Estimates from a network trained on simulations for possibly hypothetical materials (not first-principles results)

At the ML-r2SCAN+rVV10 level, bilayer black P (remark: this method failed a lab check) shows a work of adhesion (Wad) of 0.37 J/m^2.

According to ML-RPBE, the (01-14) facet of barium cadmium niobate (P-3c1) has a DFT-RPBE adsorption energy E_ads of N of 2.1 eV.

At the ML-PBEsol level, Mn2GeO6 (P42/mnm) shows an estimated band gap of 0.5 eV.

At the ML-HSE06 level, non-crystalline Ge0.91Y0.09O1.96 (remark: a learned potential made the glass) shows an estimated bandgap energy with band tails included of 4.7 eV.

According to ML-HSE06, the (11-1) facet of Cr2FrF7 (C2/c) (from the bulk band edges) has an ionisation energy of 8.0 eV.

At the ML-r²SCAN level, non-crystalline W0.35Si0.33Hf0.32O2.35 (remark: a learned potential made the glass) shows a total dielectric constant (electronic + ionic) of 8.

According to ML-r2SCAN with hybrid band edges, GaN with an amorphous Ta0.6In0.4O2.1 overlayer (remark: a learned potential made the glass; this method failed a lab check) has a conduction band offset (CBO, the insulator relative to the semiconductor) of 0.7 eV.

According to ML-r²SCAN, SnCuMg (P63mc) has a ρ(300 K) of 9 micro-ohm cm.

According to ML-r²SCAN, TiAl2La2SrO9 (P21) has a mh of 2.5 m_e.

At the ML-r²SCAN level, La in Co at 500 K shows a free energy change per solute atom on segregation from the bulk to grain boundaries of -2.0 eV.

At the ML-r²SCAN level, amorphous Al2O3 with a crystalline Ni3Al metal gate (remark: a learned potential made the glass) shows a W_sep (unrelaxed) of 1.5 J/m^2.

According to ML-r2SCAN with HSE06's shift, non-crystalline silicon zirconium boron oxynitride (Zr/(Si+Zr+B) = 0.05, B/(Si+Zr+B) = 0.03, N/(N+O) = 0.39) (remark: a learned potential made the glass; this method failed a lab check) has an estimated Tauc-plot optical bandgap of 4.2 eV.